Machine-learning estimates, not calculations

formula & theory & remark & work of separation [J/m2] \\
\hline
Fe (100) [Im-3m]/NaI (100) [Fm-3m] junction & ML-predicted r²SCAN+rVV10 & this method failed a lab check: work of separation & 0.43 \\
Sb2Te (0001) [P-3m1]/PtGe (101) [Pnma] junction & ML-predicted r²SCAN+rVV10 & - & 1.16 \\